La2Zn3Ga2Pt3Au2 in P3m1
functional: ML-r2SCAN
formation energy: -0.8 eV atom⁻¹